# Approximate values from a learned model

trigonal SrMg₂As₂(101̄1) with a tetragonal Ba₂SnO₄(001) overlayer / ML-r2SCAN+rVV10 with HSE06 band edges / valence-band edge of the film above that of the substrate -2.8 eV
amorphous Bi58Te32Nb10 oxide / ML-r2SCAN+rVV10 (remark: a learned potential made the glass) / energy of formation from the elements -1.5 eV/atom
LaPtF₇ in P2₁/c / ML-r2SCAN, quasi-harmonic to first order / average linear CTE at 300 K (r2SCAN) 13 10⁻⁶/K
largely disordered RuY on a-ZrO₂ / ML-r2SCAN (remark: a learned potential made the glass) / unrelaxed interfacial separation energy per unit area 4.6 J/m²
(SiO₂)₀.₇₇₃(Al₂O₃)₀.₂₂₇ glass / ML-r2SCAN (remark: a learned potential made the glass) / predicted band gap (tail states included) 4.7 eV
Y₆GeAs₂Se₃ in C2/m / ML-r2SCAN+rVV10 / modulus of elasticity in shear 54 GPa
SrMg₃(SiO₃)₄ in R32, Sr–Mg antisite pair, charge: 0 / ML-r2SCAN / site-exchange energy for two neighboring atoms 2.7 eV
KRbV4O9·2H2O in C2/c / ML-r2SCAN+U / electron effective mass 15 m_0
Sb₂O₂BrF in P1̄, F-on-Sb antisite defect, at the defect's most favorable μ limit / ML-r2SCAN with HSE06 band edges (remark: further charges may be stable) / E_form (EF at midgap) 2.1 eV
Al0.75Ga0.25As0.1875Sb0.8125/In0.4375Al0.5625As0.5Sb0.5 on GaAs0.9375Sb0.0625(001) / ML-HSE06+SOC (remark: this method failed a lab check) / conduction-band edge of the second layer above that of the first layer 0.0 eV
LaZnO(AsO4) in Pnnm / ML-r2SCAN / mh* 1.8 m_0
SiC(100) [F4̄3m] with a tetragonal CdZnTe₂(100) [zincblende (110)] overlayer / ML-r2SCAN+rVV10 with HSE06 band edges / valence-band edge of the film above that of the substrate 1.0 eV